Estimates for ideal, clean interfaces

| formula | functional | remark | result |
|---|---|---|---|
| PtSi(011) [Pnma]/BaWO$_4$(101) [I4$_1$/a] interface | estimated r2SCAN+rVV10 | this method failed a lab check: work of separation | work per unit area to separate the interface into two free surfaces 0.84 J/m^2 |
| Re(0001) on SrO(001) (rock salt structure) | estimated r2SCAN+rVV10 | this method failed a lab check: a work of adhesion's change between two substrates | reversible work per unit area to separate the interface into two free surfaces 1.01 J/m^2 |
| C2/m Ni3Sn4(001) on P-3m1 La2O2Se(0001) | estimated r2SCAN+rVV10 | this method failed a lab check: work of separation | work per unit area to separate the interface into two free surfaces 0.77 J/m^2 |
| ZrGe(010) [Pnma]/Rh(111) [Fm$\bar{3}$m] interface | estimated r2SCAN+rVV10 | - | work per unit area to separate the interface into two free surfaces 4.17 J/m^2 |
| PtGe$_2$(110) [Pnnm]/NaMgF$_3$(010) [Pnma] interface | estimated r2SCAN+rVV10 | this method failed a lab check: work of separation | work per unit area to separate the interface into two free surfaces 0.28 J/m^2 |
| Ag$_3$Sn(021) [Pmmn]/Th(111) [Fm$\bar{3}$m] interface | estimated r2SCAN+rVV10 | - | work per unit area to separate the interface into two free surfaces 2.28 J/m^2 |
| NbGa$_3$(001) [I4/mmm]/Re(0001) [P6$_3$/mmc] interface | estimated r2SCAN+rVV10 | - | work per unit area to separate the interface into two free surfaces 4.08 J/m^2 |
| Hf$_3$Ge$_2$(111) [P4/mbm]/CuAu(110) [P4/mmm] interface | estimated r2SCAN+rVV10 | - | work per unit area to separate the interface into two free surfaces 3.36 J/m^2 |
| LaCd(110) [Pm$\bar{3}$m]/Ta$_2$B(001) [I4/mcm] interface | estimated r2SCAN+rVV10 | - | work per unit area to separate the interface into two free surfaces 2.68 J/m^2 |
| P4/nmm BiOF(001) on C2/c CaGa4O7(110) | estimated r2SCAN+rVV10 | - | work per unit area to separate the interface into two free surfaces 1.15 J/m^2 |
| P-4m2 AlGaAs2(100) [zincblende (110)] on P-3m1 Ba3MgNb2O9(10-12) | estimated r2SCAN+rVV10 | - | work per unit area to separate the interface into two free surfaces 1.2 J/m^2 |
| Pa(110) [I4/mmm]/La(0001) [P6$_3$/mmc] interface | estimated r2SCAN+rVV10 | - | work per unit area to separate the interface into two free surfaces 2.45 J/m^2 |
| MnGa(001) [P4/mmm]/PbTiO$_3$(100) [Pm$\bar{3}$m] interface | estimated r2SCAN+rVV10 | this method failed a lab check: work of separation | work per unit area to separate the interface into two free surfaces 2.49 J/m^2 |
| SrHg(100) [Pm$\bar{3}$m]/Na(100) [Im$\bar{3}$m] interface | estimated r2SCAN+rVV10 | - | work per unit area to separate the interface into two free surfaces 0.89 J/m^2 |
| F-43m InP(110) on Pmc21 ScAlN2(110) [wurtzite (10-10)] | estimated r2SCAN+rVV10 | - | work per unit area to separate the interface into two free surfaces 1.18 J/m^2 |
| Pd$_2$Si(10$\bar{1}$1)/Pt(001) interface | estimated r2SCAN+rVV10 | this method has passed no lab check, and failed one on pairs that react | reversible work per unit area to separate the interface into two free surfaces 3.73 J/m^2 |
| Hf$_2$Si(101) [I4/mcm]/PbSe(100) [Fm$\bar{3}$m] interface | estimated r2SCAN+rVV10 | this method failed a lab check: work of separation | work per unit area to separate the interface into two free surfaces 1.91 J/m^2 |
| Fm-3m ZrB12(110) on Fd-3m Si(110) | estimated r2SCAN+rVV10 | this method failed a lab check: work of separation | work per unit area to separate the interface into two free surfaces 3.86 J/m^2 |
| ZrTe(11$\bar{2}$0) [P$\bar{6}$m2]/Ga(100) [Cmce] interface | estimated r2SCAN+rVV10 | - | work per unit area to separate the interface into two free surfaces 1.34 J/m^2 |
| Ga$_2$O$_3$(01$\bar{1}$2) [R$\bar{3}$c]/ZrO$_2$(110) [Fm$\bar{3}$m] interface | estimated r2SCAN+rVV10 | - | work per unit area to separate the interface into two free surfaces 1.99 J/m^2 |
| R-3m Y2C(0001) on Pm-3m TmMg(110) | estimated r2SCAN+rVV10 | - | work per unit area to separate the interface into two free surfaces 1.93 J/m^2 |
| RuB$_2$(110)/Pb(001) interface | estimated r2SCAN+rVV10 | this method has passed no lab check, and failed one on pairs that react | reversible work per unit area to separate the interface into two free surfaces 1.6 J/m^2 |
| Pm-3n Nb3Ge(111) on Pm-3n Nb3Au(111) | estimated r2SCAN+rVV10 | - | work per unit area to separate the interface into two free surfaces 4.71 J/m^2 |
| HoTl(100) [Pm$\bar{3}$m]/Pt(100) [Fm$\bar{3}$m] interface | estimated r2SCAN+rVV10 | - | work per unit area to separate the interface into two free surfaces 5.33 J/m^2 |
| Cmcm TiSi2(021) on Fm-3m PbSe(111) | estimated r2SCAN+rVV10 | this method failed a lab check: work of separation | work per unit area to separate the interface into two free surfaces 0.73 J/m^2 |
| BeSe(100) [F$\bar{4}$3m]/HfZrO$_4$(001) [P2$_1$] [ferroelectric hafnia (100)] interface | estimated r2SCAN+rVV10 | - | work per unit area to separate the interface into two free surfaces 2.18 J/m^2 |
| MoSi$_2$(101)/Pt(001) interface | estimated r2SCAN+rVV10 | this method has passed no lab check, and failed one on pairs that react | reversible work per unit area to separate the interface into two free surfaces 4.75 J/m^2 |
| Pnma NaMgF3(001) on Cmcm Gd3NbO7(100) | estimated r2SCAN+rVV10 | - | work per unit area to separate the interface into two free surfaces 1.48 J/m^2 |
| NiSi$_2$(110) [Fm$\bar{3}$m]/Cu$_6$Sn$_5$(001) [C2/c] interface | estimated r2SCAN+rVV10 | - | work per unit area to separate the interface into two free surfaces 1.84 J/m^2 |
| NiAl(110) [Pm$\bar{3}$m]/SnS(100) [Pnma] interface | estimated r2SCAN+rVV10 | this method failed a lab check: work of separation | work per unit area to separate the interface into two free surfaces 0.86 J/m^2 |
| Pnma Co2Si(001) on P4/mmm FePt(100) | estimated r2SCAN+rVV10 | - | work per unit area to separate the interface into two free surfaces 5.21 J/m^2 |
| ScSi(001) [Cmcm]/TiSe$_2$(0001) [P$\bar{3}$m1] interface | estimated r2SCAN+rVV10 | - | work per unit area to separate the interface into two free surfaces 1.05 J/m^2 |